Estimates, from a fitted model

ML-estimated bandgap [electron volts]:
Cs9Bi13S24: 1.31
Cd2 Cs3 La3 Se14 Sn3: 2.13
Co2.07Rh0.93O4: 1.40
O6 Re1 Sm1 Sr2: 0.83
Pb0.3Mg0.1Ca0.3Sr0.3MoO4: 3.50
Ir1 K2 S3 (No. 12): 1.30
Os0.35Ru0.65AsS: 1.13
Ba1 Bi2 Eu1 S5: 1.11
ScCo0.6Cu0.4Ca0.01O2: 2.65
MgGaAsO: 2.02
Sn0.3Al0.7O2: 5.41
Mg2 Se4 Si1: 3.02
Na4Zn(GeSe3)2: 2.47
Al0.1Ga0.9N: 3.55
Y1.82Bi0.18Ta2O7: 2.63
FeBrO: 2.30
Sn0.2Si0.11Hg0.89Se0.8: 1.06
In3 K2 Na1 Se6: 2.53
Ag0.65Bi0.36Au0.09I2: 1.59
Cl6 In2 K2: 3.38
As2 O6 Sr1 (No. 162): 5.09
selenium(II) iodide: 1.52
Cd0.6Zn0.15In2.1Ag0.2Te4: 0.93
GeBr1.95F0.05: 3.13
Br1 Cl6 H9 Hg1 S2: 4.02
In0.36Ga1.64O3: 4.33
Ba3Bi5IO14: 2.63
Sn2.99Mo0.01IO4F3: 2.53
Be1 O6 Pt1 Sr2: 1.60
Ca3 La1 Nb3 O12: 4.27
V4Rb2O11: 2.06
Zr0.97Sc0.03O1.9901 (No. 137): 5.52